Surrogate-model predictions

Compound & Functional & Remark & Work per unit area to separate the interface into two free surfaces [J/m^2] \\
\hline
Cr$_5$B$_3$ (112) [I4/mcm] deposited on HoTl (100) [Pm-3m] & surrogate r2SCAN+rVV10 & - & 3.94 \\
Fm-3m Au(110) on Ia-3 Ho2O3(110) & surrogate r2SCAN+rVV10 & this method failed a lab check: work of separation & 1.18 \\
Ti$_2$AlC (0001) [P6$_3$/mmc] deposited on RuSi (110) [P2$_1$3] & surrogate r2SCAN+rVV10 & this method failed a lab check: work of separation & 4.52 \\
PdSi (011) [Pnma] deposited on Pt$_2$Si (101) [I4/mmm] & surrogate r2SCAN+rVV10 & - & 2.47 \\
Co (10-10) [P6$_3$/mmc] deposited on InP (110) [F-43m] & surrogate r2SCAN+rVV10 & this method failed a lab check: work of separation & 2.1 \\
RuAl (111) [Pm-3m] deposited on SrMg$_2$N$_2$ (0001) [P-3m1] & surrogate r2SCAN+rVV10 & this method failed a lab check: work of separation & 2.56 \\
HoHg (100) [Pm-3m] deposited on MnSe (100) [Fm-3m] & surrogate r2SCAN+rVV10 & this method failed a lab check: work of separation & 2.17 \\
Fddd TiGe2(111) on Fm-3m Au(100) & surrogate r2SCAN+rVV10 & - & 2.01 \\
Mo$_2$N (001) [I4$_1$/amd] deposited on WC (11-20) [P-6m2] & surrogate r2SCAN+rVV10 & - & 3.99 \\
WTe$_2$ (001) [Pmn2$_1$] deposited on LaNi$_2$ (100) [Fd-3m] & surrogate r2SCAN+rVV10 & - & 1.31 \\
Na$_2$PtO$_2$ (010) [Immm] deposited on MnF$_2$ (101) [P4$_2$/mnm] & surrogate r2SCAN+rVV10 & - & 0.96 \\
Cu (111) [Fm-3m] deposited on LiI (100) [Fm-3m] & surrogate r2SCAN+rVV10 & this method failed a lab check: work of separation & 0.46 \\